Values estimated by a neural network for possibly hypothetical materials (not calculations).

ML-DFT (r2SCAN) run on crystalline Ni3Tc/a-ZrO2, with 4.5 interfacial O atoms per nm² (remark: a learned potential made the glass) finished: work of adhesion W_ad for rigid separation = 2.57 J/m2
ML-r2SCAN+rVV10 with HSE06 band edges run on monolayer InSe on Td-MoTe2 (remark: this method failed a lab check) finished: n-type Schottky barrier = 0.73 eV
ML-r2SCAN+U run on WGe2O7 in Pm, neutral oxygen monovacancy (V(O)), O-rich limit finished: E_f = 2.75 eV
ML-r2SCAN+rVV10 run on Fm-3m BaS(100) on Pnnm CaBr2(110) (remark: this method failed a lab check) finished: work of separation (WoS) = 0.28 J/m2
ML-DFT (r2SCAN) run on Sc2O3–ZrO2–SrO glass (29.9 mol% Sc2O3, 59.7 mol% ZrO2, 10.4 mol% SrO) (remark: a learned potential made the glass) finished: ε(0) = 21.3
ML-r2SCAN+rVV10 with HSE06 band edges run on In7AlAs8 in F-43m, Dy on In's site (remark: further charges may be stable; 4f levels left out) finished: trap level E_t − E_v (+/0) = 0.01 eV
ML-r2SCAN+D3 run on Si46Te28S20Ti6 glass (remark: a learned potential made the glass) finished: energy of formation = -0.24 eV per atom
ML-DFT (r2SCAN) run on H22N35Si43 glass (2.522 g/cm3) (remark: a learned potential made the glass) finished: ε(0) = 8.7
ML-HSE06+SOC run on In0.0625Al0.9375As0.8125P0.1875–InxGa1−xAs (x = 0.4375) heterointerface, coherently strained to (001)-oriented Al0.232Ga0.768As (remark: this method failed a lab check) finished: conduction band offset ΔE_c (positive if lower in the first layer) = -0.42 eV
ML-DFT (r2SCAN) run on face-centered cubic metallic rhodium, dilute Mn dopant finished: dissolution energy from the elemental solute = -0.84 eV
ML-r2SCAN+rVV10 run on Si0.47Y0.3Nb0.23O0.6N0.91 glass (remark: a learned potential made the glass) finished: density (d) = 4.37 g/cm³
ML-r2SCAN with HSE06 band edges run on Au2MgF8 in P21/c, tellurium on the fluorine site (Te(F)), Δμ at the growth limit of lowest defect ΔH_f (remark: further charges may be stable) finished: formation energy with the Fermi level at midgap = 5.00 eV
ML-DFT (r2SCAN) run on Ga2GeS in I-42d, (101) surface, from the bulk band edges finished: ionization energy = 5.02 eV
ML-r2SCAN with hybrid band edges run on a-La2O3 in contact with InSb (remark: a learned potential made the glass; this method failed a lab check) finished: conduction band offset (insulator relative to the semiconductor) = 3.17 eV
ML-HSE06+SOC run on Si1−xGex (x = 0.3125)–ZnS1−xSex (x = 0.75) heterointerface, coherently strained to (110)-oriented Ge0.9Sn0.1 (remark: this method failed a lab check) finished: valence band offset ΔE_v (positive if lower in the second layer) = 1.17 eV
ML-r2SCAN+rVV10 with HSE06 band edges run on film of orthorhombic V3B4 (110) on hexagonal AlN (10-10) (remark: this method failed a lab check) finished: n-type Schottky barrier = 2.73 eV
ML-DFT (r2SCAN) run on Ga6IrRuBa2 in Fm-3m finished: heat of formation = -0.54 eV per atom
ML-r2SCAN+rVV10 run on TiO2–BaO–Nb2O5 glass (58.7 mol% TiO2, 32.6 mol% BaO, 8.7 mol% Nb2O5) (remark: a learned potential made the glass) finished: formation energy E_f = -3.31 eV per atom
ML-HSE06+D3 run on ZnGeTe2 in I-42d (remark: without LO-TO splitting) finished: highest-frequency Γ mode without LO–TO splitting = 192 cm⁻¹
ML-DFT (r2SCAN) run on AlCd12Cs12Sb11Se36 (11-1) in Cm finished: surface energy = 0.20 J/m2
ML-r2SCAN+rVV10 run on Ta2O5-HfO2-GeO2 glass (molar ratio 78.6:10.7:10.7) (remark: a learned potential made the glass) finished: Young's modulus = 93 GPa
ML-r2SCAN, quasi-harmonic to first order run on Lu3Si6N11 in P63mc finished: r²SCAN orientation-averaged coefficient of linear thermal expansion at 300 K = 3.2 ppm/K
ML-r2SCAN+rVV10 run on tetragonal CoPt (101)/tetragonal InGaSb2 (001) [zincblende (100)] stack (remark: this method failed a lab check) finished: work of separation (WoS) = 1.94 J/m2
ML-DFT (r2SCAN) run on CuCsPN2Se in P21/c finished: bulk modulus = 29.0 GPa
ML-DFT (r2SCAN) run on PdCa in Cmcm, calcium–palladium anti-site defect pair, charge: 0 finished: antisite pair formation energy (nearby sites) = 3.02 eV
ML-DFT (r2SCAN) run on MoTi12Hf3Sr16O48 in Cm finished: bulk modulus = 170 GPa
ML-hybrid DFT (HSE06) run on La2O5Se in Pc finished: optical permittivity ε_opt = 3.57
ML-DFT (r2SCAN) run on GaPtCa4 (211) in I422 finished: surface energy = 0.65 J/m2
ML-DFT (r2SCAN) run on IrInMg2Sr4O12 in C2/m finished: predicted electronic band gap = 0.34 eV
ML-DFT (r2SCAN) run on Mg5N2 (510) in C2/c finished: surface energy = 0.91 J/m2
ML-DFT (r2SCAN) run on VP/CdS (0001) interface finished: interfacial energy = 0.84 J/m2
ML-r2SCAN+rVV10 run on Y6As3TeSe2 in C2/m finished: heat of formation = -1.93 eV per atom